## GaSe (P-6m2), Sb on Se's site
ML-r²SCAN+rVV10 with HSE06 band edges results
remark: further charges may be stable
transition level above valence band (0/-1): 0.16 eV

## In2SrS4 (#70), Li incorporated on the Sr sublattice (Li_{Sr})
ML-DD-RSH-CAM results
remark: further charges may be stable
transition level above valence band (0/-1): 0.85 eV

## ZnCaSrAs2 (#36), As self-interstitial (As_{i})
ML-HSE06 results
remark: further charges may be stable
transition level above valence band (0/-1): 0.47 eV

## Sn2S3O12 (#2), C incorporated on the O sublattice (C_{O})
ML-r²SCAN+rVV10 with HSE06 band edges results
remark: further charges may be stable
transition level above valence band (0/-1): 2.35 eV

## V2AgLuTe4 (#11), vanadium-on-Ag antisite
ML-HSE06 results
remark: further charges may be stable
transition level above valence band (0/-1): 1.18 eV

## Ag2InBiTe4 (I-4), Ag vacancy
ML-DD-RSH-CAM results
remark: further charges may be stable
transition level above valence band (0/-1): 0.01 eV

## FeGeSe (#14), Fe vacancy (V_{Fe})
ML-r²SCAN with HSE06 band edges results
remark: further charges may be stable
transition level above valence band (0/-1): 0.72 eV

## Ag2AsSe3 (#2), Se vacancy (V_{Se})
ML-DD-RSH-CAM results
remark: further charges may be stable
transition level above valence band (0/-1): 1.19 eV

## CdSiAs2 (#122), Si-on-As antisite (Si_{As})
ML-DD-RSH-CAM results
remark: further charges may be stable
transition level above valence band (0/-1): 0.37 eV

## PtP2 (Pa-3), Ho on P's site
ML-HSE06 results
remark: further charges may be stable; 4f levels left out
transition level above valence band (0/-1): 0.58 eV

## WTaNa5S8 (#81), S-on-Na antisite (S_{Na})
ML-r²SCAN+rVV10 with HSE06 band edges results
remark: further charges may be stable
transition level above valence band (0/-1): 1.37 eV

## SbOBr (#12), O vacancy (V_{O})
ML-HSE06 results
remark: further charges may be stable
transition level above valence band (0/-1): 2.61 eV